These calculated values have been blurred a little, so none is exact.

Method: approximate DFT-r2SCAN; property: E(interstitial in Si interior) − E(main interface site); structure: Mg replacing Ge or Si at the interface between Ge and the Si(110) substrate (2D concentration of 1.59×10¹⁴ atoms per cm²); value: about 0.9 eV.
In approximate DFT-r2SCAN, the E(interstitial in Ge interior) − E(main interface site) associated with the Ge/Si(111) heterojunction with Na incorporated interstitially at the interface (2D concentration of 1.95×10¹⁴ atoms per cm²) is about 0.02 eV.
For sulfur occupying Ge or Si lattice sites at the interface of Si0.75Ge0.25 on (110)-oriented silicon (2D concentration of 1.19×10¹⁴ atoms per cm²) (remark: the alloy is an ordered stand-in), the substitutional impurity energy in the fifth atomic plane of silicon, referenced to the principal interfacial site at the approximate DFT-r2SCAN level of theory is 0.14 eV.
The approximate DFT-HSE06 number for the energy change on moving the impurity from the main interface site to a substitutional site in the silicon interior of the Si-on-Si0.75Ge0.25(001) heterojunction with Zn incorporated on an interfacial Ge or Si lattice site (2D concentration of 1.66×10¹⁴ atoms per cm²) (remark: the alloy is an ordered stand-in) is about 0.33 eV.
